{"compound": "Sc2Ta3CdN2 (scandium tantalum cadmium nitride)", "space_group": "P1", "method": "ML-r2SCAN", "estimated E_gap [eV]": 0.00}